Rough figures, taken from calculations and perturbed at random.

In this work, the upper bound on the 3D migration barrier for vanadium migration by the interstitial mechanism in ZrO2 (P21/c, monoclinic, charge +5) at the approximate r²SCAN level is about 2.72 eV.
When Al on Si's site next to F on O's site in HfSiO4 (I41/amd) is treated with approximate PBE0, the transition level ε(0/+) measured from the VBM is 1.0 eV.
The table lists the approximate r2SCAN (Ansatz, on a learned potential's structure, grain ang: 14, mesh ang: 45, relaxed ang: 10) segregation energy per defect for a Σ17(410) grain boundary in Cu with substitutional O at the loose site as -1.03 eV.
The entry for Si(111) (Fd-3m) contacted by Nb4O5(201) (P4_2/nmc) (remark: this method failed a lab check: a barrier's change between two metals on one substrate) records the approximate r2SCAN+rVV10 with HSE06 band edges Schottky barrier Φn as about 0.28 eV.
Within the approximate HSE approximation, the binding energy (energy cost of separating the pair) for neutral pair from neutral constituents for a Zr–C defect pair (Zr_Al–C_Al) in α-Al2O3 (remark: C_Al–Zr_Al(0) has rearranged away from the named sites) takes the value about 3.10 eV.
The approximate r2SCAN+rVV10 with HSE06 band edges number for the valence band offset ΔEv (positive if lower in the substrate) of Pmc21 AlGaN2(010) [wurtzite (10-10)] on Fm-3m BaS(100) is about -0.1 eV.
The E_seg (bulk → site) obtained with approximate r2SCAN (VASP, relaxed) for interstitial As in the amorphous film of an a-Ti0.50(Si,Ge)0.50/Si0.5Ge0.5 contact (site 2, 2 Ti, 2 Ge and 3 Si neighbors, sample 5) is -0.97 eV.
